| Compound | Symmetry | Theory | B0 [GPa] |
|---|---|---|---|
| AlRuO3 (aluminum ruthenium oxide) | P2/c, No. 13 | ML-r2SCAN+U | 246 |